* Mg4Sb6O19 in I23, #197: ML-r²SCAN shifted to the HSE06 gap ideal solar conversion efficiency of a 0.5 micron thick PV cell without phonon-assisted absorption 0.0 %